Surrogate-model predictions

Within ML-predicted r2SCAN+rVV10, I41/amd TbVO4(100) on R-3m Cs2O(0001) is found to have a work of separation of 0.45 J/m².